Within an ML model of the study of a defect (r2SCAN, against HSE06's band edges), manganese incorporated on the yttrium sublattice in orthorhombic Y2S3 (space group Fddd, No. 70) (remark: further charges may be stable) is found to have a formation energy of the defect with the Fermi level at mid-gap, under growth conditions that favour it of 0.8 eV.
Manganese incorporated on the copper sublattice in trigonal SrCu2GeS4 (space group P3221, No. 154) (in the growth that favours it most) was studied in ML-r2SCAN with HSE06 band edges (remark: further charges may be stable), where its E_form (EF at midgap) equals 0.7 eV.
Within ML-r2SCAN with HSE06 band edges, a selenium-on-gallium antisite defect in tetragonal Ga2GeSe (space group I-42d, No. 122) (in the growth that favours it most) (remark: further charges may be stable) is found to have an E_form (EF at midgap) of 2.6 eV.
Mg on Sc's site in Sc2GeTe4 (space group C2/m) (in the growth that favours it most) was studied in ML-r2SCAN+rVV10 with HSE06 band edges (remark: further charges may be stable), where its E_form (EF at midgap) equals 0.0 eV.
Within an ML model of the study of a defect (r2SCAN, against HSE06's band edges), a calcium interstitial in monoclinic Bi4Ti3O12 (space group Cc, No. 9) (remark: further charges may be stable) is found to have a formation energy of the defect with the Fermi level at mid-gap, under growth conditions that favour it of 2.6 eV.
Within ML-r2SCAN with HSE06 band edges, silicon incorporated on the gallium sublattice in triclinic Ga7AlO12 (space group P-1, No. 2) (in the growth that favours it most) (remark: further charges may be stable) is found to have an E_form (EF at midgap) of -0.9 eV.
Magnesium incorporated on the scandium sublattice in rhombohedral Sc3InS6 (space group R3, No. 146) (in the growth that favours it most) was studied in ML-r2SCAN with HSE06 band edges (remark: further charges may be stable), where its E_form (EF at midgap) equals 0.3 eV.
Within an ML model of the study of a defect (r2SCAN+rVV10, against HSE06's band edges), zirconium incorporated on the magnesium sublattice in hexagonal Mg3OsI8 (space group P63mc, No. 186) (remark: further charges may be stable) is found to have a formation energy of the defect with the Fermi level at mid-gap, under growth conditions that favour it of 1.8 eV.
Aluminum incorporated on the silicon sublattice in tetragonal BeCdSi2P4 (space group I-4, No. 82) (in the growth that favours it most) was studied in ML-r2SCAN with HSE06 band edges (remark: further charges may be stable), where its E_form (EF at midgap) equals 0.2 eV.
Manganese incorporated on the aluminum sublattice in cubic In7AlAs8 (space group P213, No. 198) was studied in an ML model of the study of a defect (r2SCAN, against HSE06's band edges) (remark: further charges may be stable), where its formation energy of the defect with the Fermi level at mid-gap, under growth conditions that favour it equals 0.5 eV.
Within an ML model of the study of a defect (r2SCAN, against HSE06's band edges), an iron interstitial in triclinic HfTiO4 (space group P-1, No. 2) (remark: further charges may be stable) is found to have a formation energy of the defect with the Fermi level at mid-gap, under growth conditions that favour it of 0.7 eV.
Within ML-r2SCAN with HSE06 band edges, a missing erbium atom in monoclinic Er2S3 (space group P21/m, No. 11) (in the growth that favours it most) (remark: further charges may be stable) is found to have an E_form (EF at midgap) of 1.8 eV.
Within ML-r2SCAN with HSE06 band edges, bromine incorporated on the oxygen sublattice in monoclinic Ce7Y2Pt2Pa2O24 (space group Cm, No. 8) (in the growth that favours it most) (remark: further charges may be stable) is found to have an E_form (EF at midgap) of 2.7 eV.
Sr on Cs's site in CsOH·3H2O (space group P21/c) (in the growth that favours it most) was studied in ML-r2SCAN+rVV10 with HSE06 band edges (remark: further charges may be stable), where its E_form (EF at midgap) equals 1.2 eV.
Within ML-r2SCAN with HSE06 band edges, interstitial O in SrZn4O5 (space group C2/m) (in the growth that favours it most) (remark: further charges may be stable) is found to have an E_form (EF at midgap) of 2.0 eV.
Within an ML model of the study of a defect (r2SCAN+rVV10, against HSE06's band edges), chlorine incorporated on the oxygen sublattice in orthorhombic SnO2 (space group Ibam, No. 72) (remark: further charges may be stable) is found to have a formation energy of the defect with the Fermi level at mid-gap, under growth conditions that favour it of 0.3 eV.
Within an ML model of the study of a defect (r2SCAN, against HSE06's band edges), a hydrogen interstitial in orthorhombic GeRuS (space group Pmn21, No. 31) (remark: further charges may be stable) is found to have a formation energy of the defect with the Fermi level at mid-gap, under growth conditions that favour it of 1.2 eV.
Fluorine incorporated on the oxygen sublattice in cubic Na3SbO3 (space group I-43m, No. 217) (in the growth that favours it most) was studied in ML-r2SCAN with HSE06 band edges (remark: further charges may be stable), where its E_form (EF at midgap) equals 1.4 eV.
Within an ML model of the study of a defect (r2SCAN, against HSE06's band edges), nitrogen incorporated on the oxygen sublattice in russellite Bi2WO6 (remark: further charges may be stable) is found to have a formation energy of the defect with the Fermi level at mid-gap, under growth conditions that favour it of 2.8 eV.
Within an ML model of the study of a defect (r2SCAN, against HSE06's band edges, with one trapped carrier's self-interaction removed), a vanadium interstitial in M-type YbTaO4 (remark: further charges may be stable) is found to have a formation energy of the defect with the Fermi level at mid-gap, under growth conditions that favour it of 0.6 eV.
Within ML-r2SCAN+rVV10 with HSE06 band edges, lithium incorporated on the zinc sublattice in cubic Zn4TeSe3 (space group P-43m, No. 215) (in the growth that favours it most) (remark: further charges may be stable) is found to have an E_form (EF at midgap) of 0.1 eV.
A germanium-on-zinc antisite defect in triclinic ZnGe2O5 (space group P-1, No. 2) (in the growth that favours it most) was studied in ML-r2SCAN with HSE06 band edges (remark: further charges may be stable), where its E_form (EF at midgap) equals -0.8 eV.
Within ML-r2SCAN+rVV10 with HSE06 band edges, a missing sulfur atom in orthorhombic Be4SeS3 (space group Pmn21, No. 31) (in the growth that favours it most) (remark: further charges may be stable) is found to have an E_form (EF at midgap) of 2.7 eV.
Within ML-r2SCAN with HSE06 band edges, zirconium incorporated on the dysprosium sublattice in monoclinic Dy2O3 (space group C2/m, No. 12) (in the growth that favours it most) (remark: further charges may be stable) is found to have an E_form (EF at midgap) of -1.2 eV.